Estimates, from a fitted model

Chapter 3 focuses on SrBe2As2, with an ML-estimated lowest direct gap of 2.16 eV.

Chapter 3 focuses on Rb3BiS3, with an ML-estimated lowest direct gap of 2.06 eV.